## α-In₂Se₃ monolayer (octahedral In down) in contact with Fe (110)
ML-r2SCAN+rVV10 results
work of adhesion W_adh for rigid separation: 3.93 J/m2

## BiIn₄Sn [#1]
ML-r2SCAN meta-GGA results
plasma frequency: 5.85 eV

## glassy Hf₀.₁₂Te₀.₈₈
ML-r2SCAN+rVV10 results
remark: a learned potential made the glass
dens.: 6.00 g/cm3

## Ag₅NdNi₆Pd₆YZn₅ [#156]
ML-r2SCAN meta-GGA results
plasma frequency: 3.61 eV

## Ag (001)–Ca-ended orthorhombic perovskite-type CaSnO₃ (010) interface
ML-r2SCAN+rVV10 with HSE06 band edges results
Schottky barrier height for electrons: 0.95 eV

## GeO₁₁Pr₂Pt₃ [#186], 300 K
ML-r2SCAN meta-GGA results
lattice thermal conductivity without isotope scattering: 9.6 W/m·K

## Br₂OSr₂ [#167]
ML-r2SCAN and r2SCAN+rVV10 results
ε_inf: 3.24

## glassy silicon strontium oxynitride (Sr/(Si+Sr) = 0.2, N/(N+O) = 0.2)
ML-r2SCAN+rVV10 results
remark: a learned potential made the glass
formation energy: -2.64 eV atom⁻¹

## glassy Lu₀.₆₆Ta₀.₂₄Hf₀.₁O₁.₇₉
ML-r2SCAN+rVV10 results
remark: a learned potential made the glass
dens.: 9.11 g/cm3

## B₂NiO₆Zr [#148], (101̄4) surface plane
ML-r2SCAN+U results
IP: 6.95 eV

## SrMgZnAl2 [Imm2]
ML-r2SCAN meta-GGA results
plasma frequency: 5.22 eV

## Be(N3)2 [Fddd], S on N's site
ML-HSE06 hybrid DFT results
remark: further charges may be stable
(0/+) donor level above the valence band: 2.03 eV